## La₂(CN₂)S₂ (C2/m, #12)
ML-r²SCAN results
estimated band gap: 3.13 eV

## Na₇TaO₆ (R3, #146)
ML-r²SCAN results
estimated band gap: 3.18 eV

## BiNiV₂O₈ (P-3m1, #164)
ML-r²SCAN+U results
estimated band gap: 0.00 eV

## Gd₂Ru₂In (Immm, #71)
ML-r²SCAN results
estimated band gap: 0.00 eV

## Hf₃In₂Ga (P-1, #2)
ML-r²SCAN results
estimated band gap: 0.00 eV

## Hg₃NbF₆ (P-31m, #162)
ML-r²SCAN+rVV10 results
estimated band gap: 0.00 eV

## Nb₃CrRh₃Se₁₀ (P4/m, #83)
ML-vdW-DF-cx results
estimated band gap: 0.00 eV

## VPt₄ (I4/m, #87)
ML-r²SCAN results
estimated band gap: 0.00 eV